Estimates, from a fitted model

# ML-estimated thermal conductivity [W/(m K)]; ML-estimated Debye θ [K]; ML-estimated volume per atom [Å³]
Ag₃SiP₇ is 1.6 326 19.04
AgGaZn₂Te₄ is 2.2 204 28.8
TlHoSe₂ is 1.1 182 28.3
ZnSb2Te4 (I-4) is 0.8 169 31.2
ordered Cs₀.₂₅K₁.₇₅S is 1.6 220 34.0
Nd₂Tc₂Sb₂PbO₁₃ is 1.4 294 14.97
Cr₃CsI₇ is 0.64 113 36.7
K₀.₉₇Rb₀.₀₃LuW₂O₈ is 3.0 300 12.89
NaPF₆·3H₂O is 0.9 314 10.35
YBaH₅ is 2.9 353 12.84
BiScNa₂F₈ is 1.2 339 13.34
Ba3O6Si2 is 2.0 330 16.59
NbCu₃Se₀.₁₁S₃.₈₉ is 3.7 289 20.4
InAs₀.₁₈Sb₀.₈₂ is 5.5 212 33.0
Zn₆Eu₃Sb₄As₂ is 2.2 218 25.0
Hf₂Pr₂Te₇ is 0.72 183 30.4
Yb0.42Cr1.58Si2O7 is 4.8 642 10.81
ErTeS₃F is 1.4 209 22.6
Mg₁₀SiP₈ is 3.3 442 20.5
NaSiAs₂ is 2.5 238 23.6
SrLa2SiO6 is 2.5 425 14.28
Eu2Si2O7 is 5.0 429 12.97
FeGe0.05Ru0.95O3 is 7.9 516 10.15
KAgI₂ is 0.41 119 36.6
Hf₂LaKO₆ is 3.4 472 13.94
Cu₃NbS₃.₉₁Se₀.₀₉ is 3.8 289 20.4
ZnSnP₁.₄₈As₀.₅₂ is 3.8 332 23.2
Cr₂Ag₂STe₄H₂ is 0.74 166 21.6
Na₅CsTe₃ is 1.2 176 34.8
SrCdSe₂ is 1.3 217 27.3
KGdW1.9S0.1O8 is 2.9 309 13.47
MnAlV is 16 550 13.51